Within ML-DFT-r2SCAN, FeRuP4 (P2/m) is found to have an electronic permittivity by r2SCAN of 18. Within ML-r2SCAN+rVV10 and HSE06, Rb<sub>2</sub>MnTe<sub>2</sub>O<sub>6</sub> (P2<sub>1</sub>/c, No. 14) is found to have an electronic permittivity of 3.2. Within ML-DFT-r2SCAN, ordered Na<sub>2</sub>Se<sub>0.8</sub>S<sub>0.2</sub> (I4/m, No. 87) is found to have an electronic permittivity of 3.5. Be4ZnSe5 (P-1) was studied in ML-DFT-HSE06, where its electronic permittivity equals 5.6. K4AlSnF11 (C2/c) was studied in ML-DFT-HSE06, where its electronic permittivity equals 1.9. Within ML-DFT-r2SCAN, CsAlW2O8 (Cmcm) is found to have an electronic permittivity of 3.0. Within ML-DFT-r2SCAN, K3MnGa2O6(OH)4 (P2) is found to have an electronic permittivity by r2SCAN of 3.0. CuCoPtS4 (Cmmm) was studied in ML-HSE06, on the structure from r2SCAN+rVV10, where its electronic permittivity in HSE06 equals 14. RbSeO<sub>3</sub>Cl (P2<sub>1</sub>/c, No. 14) was studied in ML-DFT-r2SCAN, where its electronic permittivity equals 2.5. Within ML-DFT-r2SCAN, Sr<sub>2</sub>CaCrO<sub>6</sub> (P2<sub>1</sub>/c, No. 14) is found to have an electronic permittivity of 6.4. TlOPbN (Ima2, No. 46) was studied in ML-DFT-r2SCAN, where its electronic permittivity by r2SCAN equals 7.8. Within ML-DFT-r2SCAN, Gd2Ti2S7 (P212121) is found to have an electronic permittivity by r2SCAN of 11. Tl<sub>2</sub>TiF<sub>6</sub> (P6<sub>3</sub>mc, No. 186) was studied in ML-DFT-HSE06, where its electronic permittivity equals 2.9. Ca<sub>5</sub>HfPtO<sub>10</sub> (C222<sub>1</sub>, No. 20) was studied in ML-r2SCAN and HSE06, where its electronic permittivity equals 5.3. Within ML-r2SCAN and HSE06, CaAgCl<sub>5</sub> (C2/c, No. 15) is found to have an electronic permittivity of 5.3. Within ML-PBE0, Be<sub>2</sub>GeON<sub>2</sub> (P6<sub>3</sub>mc, No. 186) is found to have an electronic permittivity of 4.1. zircon-type lutetium arsenate was studied in ML-HSE06, on the structure from r2SCAN+U, where its electronic permittivity equals 3.3. Hf<sub>12</sub>O<sub>23</sub> (C2, No. 5) was studied in ML-DFT-r2SCAN, where its electronic permittivity by r2SCAN equals 4.9. Within ML-DFT-HSE06, C<sub>8</sub>H<sub>12</sub>CuN<sub>6</sub>O<sub>6</sub> (P-1, No. 2) is found to have an electronic permittivity of 2.8. Within ML-DFT-r2SCAN, K<sub>3</sub>AsO<sub>3</sub> (P2<sub>1</sub>3, No. 198) is found to have an electronic permittivity by r2SCAN of 2.6. NiPtO<sub>4</sub> (P4<sub>1</sub>22, No. 91) was studied in ML-DFT-HSE06, where its electronic permittivity equals 10. CdV<sub>2</sub>O<sub>6</sub> (cadmium metavanadate) (P4<sub>2</sub>/mnm, No. 136) was studied in ML-DFT-r2SCAN, where its electronic permittivity equals 9. Within ML-DFT-HSE06, KZnAs (P4/nmm, No. 129) is found to have an electronic permittivity of 7.4. Within ML-DFT-HSE06, ordered Ba<sub>0.25</sub>Sr<sub>0.5</sub>Ca<sub>0.25</sub>S (P2/m, No. 10) is found to have an electronic permittivity of 4.3.